ML estimates (not simulated directly).

Calculations on B2CdO6Pb (space group P21/c) with ML-r²SCAN+rVV10 yield an incompressibility of 139 GPa.
With ML-DFT-r2SCAN, we obtain for O11Sr2U2W (space group R-3m) a r2SCAN-BTE orientationally averaged lattice thermal conductivity at 300 K in the isotopically pure limit of 3.14 W/m-K.
With an ML model of a dielectric-dependent hybrid+SOC, we obtain for the LaScO3/Ba0.5Ca0.5SnO3 heterojunction, coherently strained to (001)-oriented BaSnO3 (remark: this method failed a lab check) an Ev(LaScO3) - Ev(Ba0.5Ca0.5SnO3) of 0.64 eV.
With ML-DFT-r2SCAN, we obtain for the (221) surface of Sc2BaGe2 (space group P4/mbm) a WF of 2.89 eV.
Calculations on As2CsGa2O7Rb (100) (space group Imm2) with ML-DFT-r2SCAN yield an ionization potential of 5.01 eV.
Calculations on glassy hafnium zinc oxynitride (Zn/(Hf+Zn) = 0.07, N/(N+O) = 0.42) with ML-r²SCAN+rVV10 (remark: a learned potential made the glass) yield a material density of 9.88 g/cm³.
Calculations on Ag3Ca2Cs4CuI12 (space group P21/m) with ML-r²SCAN+rVV10 yield an incompressibility of 16.7 GPa.
With ML-r²SCAN+rVV10, we obtain for GeMgNa2 (space group F-43m) an incompressibility of 34.9 GPa.
Calculations on Sr2BSbS5 (space group Cmc21) with ML-DFT-r2SCAN yield an estimated band gap Eg of 1.57 eV.
Calculations on amorphous Ge28P12Se29Te31 with ML-r²SCAN+rVV10 (remark: a learned potential made the glass) yield a material density of 4.69 g/cm³.
Calculations on the ZrTe2/single-layer arsenene junction with ML-r²SCAN+rVV10 with HSE06 band edges (remark: this method failed a lab check) yield an electron injection barrier of 1.35 eV.
With ML-r²SCAN+rVV10, we obtain for BrCl3F2K2Pb (space group P-1) an effective mass of a hole (m*h) of 3.8 m₀.
With ML-DFT-r2SCAN, we obtain for Cs2O2Sn (space group Pc) (remark: without LO-TO splitting) a highest optical phonon frequency at Γ of 593 cm⁻¹.
With ML-DFT-HSE06, we obtain for interstitial hydrogen (H_i) in scheelite DyO4V (remark: further charges may be stable; 4f levels left out) a donor level (+/0) above Ev of 2.66 eV.
With ML-r²SCAN with HSE06 band edges, we obtain for S on Sb's site in YNiSb (space group F-43m) (remark: further charges may be stable) a donor level (+/0) above Ev of 0.37 eV.
Calculations on Zn(0001) on Na2O(111) (antifluorite structure) with ML-r²SCAN+rVV10 with HSE06 band edges yield an electron injection barrier of 1.70 eV.
With ML-DFT-HSE06, we obtain for C12H10MnN4O10 (space group C2/c) an estimated band gap Eg of 2.80 eV.
With ML-r²SCAN+rVV10, we obtain for P3PrZn3 (10-12) (space group P63/mmc) (from the bulk band edges) (remark: 4f levels left out) an ionization potential of 4.28 eV.
With ML-r²SCAN+rVV10, we obtain for glassy Sc0.51Ba0.4Ti0.09O1.34 (remark: a learned potential made the glass) an elastic modulus of 71 GPa.
With ML-r²SCAN with HSE06's shift, we obtain for glassy hafnium zirconium lanthanum oxynitride (Zr/(Hf+Zr+La) = 0.38, La/(Hf+Zr+La) = 0.16, N/(N+O) = 0.5) (remark: a learned potential made the glass; this method failed a lab check) an estimated band gap energy by the Tauc method of 3.09 eV.
With ML-r²SCAN+rVV10, we obtain for InGaO3 (10-12) [P63/mmc]/La2O3 (0001) [P-3m1] (remark: this method failed a lab check) an ideal work of separation (W_sep) of 1.67 J/m².
With ML-DFT-HSE06, we obtain for Zr2TiPtPb4O12 (space group Pnma) an estimated band gap Eg of 2.59 eV.
Calculations on the β-In0.5Ga1.5O3/β-Al1.25In0.25Ga0.5O3 heterojunction, coherently strained to (001)-oriented β-Ga2O3 with an ML model of a dielectric-dependent hybrid+SOC (remark: this method failed a lab check) yield an Ev(β-In0.5Ga1.5O3) - Ev(β-Al1.25In0.25Ga0.5O3) of 0.36 eV.
Calculations on glassy Te0.45Se0.37Si0.11S0.07 with ML-r²SCAN+D3 (remark: a learned potential made the glass) yield an estimated bandgap energy with band tails omitted of 1.23 eV.
Calculations on BaCl3Na (010) (space group Pnma) with ML-r²SCAN+rVV10 yield a surface energy per unit area of 0.41 J/m².
Calculations on O5TiW (space group C2/m) with ML-DFT-r2SCAN yield an εs of 55.2.
Calculations on AsAuMg (space group F-43m) with ML-DFT-r2SCAN yield a Drude plasma frequency of 2.40 eV.
Calculations on crystalline OsTi/amorphous HfO2 with ML-DFT-r2SCAN (remark: a learned potential made the glass) yield a work of adhesion Wad for rigid separation of 3.84 J/m².
With ML-r²SCAN+rVV10, we obtain for a film of Mo (110) on TiAl-terminated antiperovskite-structured Ti3AlC (001) (remark: this method failed a lab check) a separation work of 3.86 J/m².
Calculations on N3TaZr (space group Cm) (at 300 kelvin) with ML-DFT-r2SCAN yield an isotope-pure lattice thermal conductivity (LTC) of 11.3 W/m-K.
Calculations on Ag2Te4TiZn (space group I-42m) with ML-HSE06+D3 yield an optical permittivity ε_opt of 9.4.
With ML-DFT-HSE06, we obtain for a lithium atom occupying a magnesium lattice site (Li_Mg) in Mg3S2Se (space group Immm) (remark: further charges may be stable) a donor level (+/0) above Ev of 0.04 eV.